1. La2VAuN (P4/mmm): ML-r2SCAN meta-GGA CIE 1976 lightness 77.5
2. monoclinic Pd2OS2 (P2_1/m): ML-r2SCAN meta-GGA CIE 1976 lightness 71.0
3. trigonal Cs3Ca6Si18Ir14 (P321): ML-r2SCAN meta-GGA CIE 1976 lightness 68.8
4. tetragonal HfZr3Pt4O4 (P4mm): ML-r2SCAN meta-GGA CIE 1976 lightness 70.0
5. triclinic Ba4Sr6AlCoGe8 (P1): ML-r2SCAN meta-GGA CIE 1976 lightness 70.4
6. Ti5AlSn3 (P63/mcm): ML-r2SCAN meta-GGA CIE 1976 lightness 74.9
7. Ba2InSb2 (P63/mmc): ML-r²SCAN+rVV10 CIE 1976 lightness 68.4
8. tetragonal HoGaSi2Rh (I4/mmm): ML-r2SCAN meta-GGA CIE 1976 lightness 78.5
9. orthorhombic ordered Zr0.5Ti0.5Ta7 (Cmmm): ML-r2SCAN meta-GGA CIE 1976 lightness 70.1
10. monoclinic Mg2Al2Cu3Au (C2/m): ML-r2SCAN meta-GGA CIE 1976 lightness 84.5
11. monoclinic Sr5Cu4 (C2/m): ML-r2SCAN meta-GGA CIE 1976 lightness 82.5
12. CaAu2Sc9 (R-3m): ML-r2SCAN meta-GGA CIE 1976 lightness 78.0